## orthorhombic Pt₃NaSi₂ (Imm2)
ML-r2SCAN results
plasma frequency: 3.72 eV

## tetragonal ordered TiAl₀.₂₅Ga₂.₇₅ (P4mm)
ML-r2SCAN results
plasma frequency: 3.87 eV